These calculated values have been blurred a little, so none is exact

formula & symmetry & system & theory & remark & result \\
\hline
rhombohedral LaAlO3 & R-3c & oxygen vacancy paired with the oxygen vacancy & approximate HSE06 & - & binding energy evaluated at the conduction band's bottom -0.16 eV \\
bulk 2H-MoS2 & - & vacancy of Mo next to interstitial H & approximate HSE06 & - & thermodynamic charge transition level (-1/-2) from the valence band 0.67 eV \\
Hf0.5Zr0.5O2 in hafnia's polar orthorhombic form, with Hf and Zr in alternate (001) planes & - & single Ta atom replacing Hf in the first coordination shell of a single Mg atom replacing Hf & approximate HSE06 & - & binding energy when E_F lies at mid-gap 0.44 eV \\
HfO2 & Pca21 & W replacing a Hf atom & approximate HSE06 & - & location of ε(-1/-3) above the valence band edge 4.91 eV \\
diamond cubic Si & Fd-3m & Se on Si's site next to interstitial H & approximate HSE06 & - & binding energy with the Fermi level at the conduction band's bottom 1.62 eV \\
wurtzite AlN & P63mc & substitutional Li on the Al site with Ge substituting for Al as its nearest neighbour & approximate HSE06 & - & binding energy (positive if they attract) (between neutral defects) 4.56 eV \\
HfSiO4 & I41/amd & +2 state of the interstitial Be atom, zircon-type & approximate r2SCAN & - & long-range migration barrier (along [0 0 1]) 0.03 eV \\
bixbyite In2O3 & Ia-3 & Ga atom occupying an In site paired with a Ti atom occupying an In site & approximate HSE06 & - & binding energy associated with Ga_In(0) + Ti_In(+1) → Ga_In–Ti_In(+1) -0.34 eV \\
GaN & P63mc & interstitial Al atom carrying total charge +3, wurtzite & approximate r2SCAN & - & migration energy (within the (0 0 1) plane) 1.41 eV \\
zinc-blende GaAs & - & complex of Cu replacing a Ga atom and Se at an As site & approximate HSE06 & - & binding energy, neutral complex from neutral partners 2.43 eV \\
zinc-blende InP & - & complex of Se at a P site and Sn in place of one In atom & approximate HSE06 & - & binding energy at E_F = the conduction band's bottom -0.33 eV \\
hexagonal La2O3 & P-3m1 & Hf on La's site & approximate HSE06 & - & E(+1/-1) − E_VBM 5 eV \\
tetragonal SrTiO3 & - & Au interstitial [+1] & approximate r2SCAN & - & long-range migration barrier (in all three dimensions) 1.58 eV \\
monoclinic ZrO2 & - & Nb on the Zr sublattice in the first coordination shell of Si on the Zr sublattice & approximate HSE06 & - & transition level above valence band (+1/0) 3.57 eV \\
anatase TiO2 & - & Mg at a site normally held by Ti and the H interstitial side by side & approximate HSE06 & the host may rearrange around Mg_Ti–H_i(+2); the host may rearrange around Mg_Ti–H_i(+1) & transition level above valence band (+2/+1) 0.55 eV \\
α-quartz SiO2 & - & N on O's site next to interstitial Li & approximate HSE06 & the host may rearrange around N_O–Li_i(-2); some electrons of N_O–Li_i(-2) may be the host's own & E_C − ε(0/-2) 0.03 eV \\